// Tl<sub>2</sub>Mn<sub>4</sub>O<sub>9</sub>: ML-estimated Debye temperature is 400 K

OK so Pb<sub>3</sub>Sc has an ML-estimated Debye temperature of 97.3 K.

Assume the ML-estimated characteristic Debye temperature of CuPt3 is 268 K.

The standard ML-estimated Debye characteristic temperature of Lu2Si is 282 K.

Similarly, the ML-estimated Debye temperature of SrZn2S2 is 198 kelvin.

Regarding La<sub>2.4</sub>Tb<sub>0.6</sub>Rh<sub>20</sub>S<sub>6</sub>, its ML-estimated Debye temperature is 350 K.

Input parameters for NaC3Ru4O12: ML-estimated Debye θ = 426 K

Specification: ML-estimated Debye θ of Yb<sub>2</sub>Si<sub>12</sub>P<sub>7</sub>, 533 K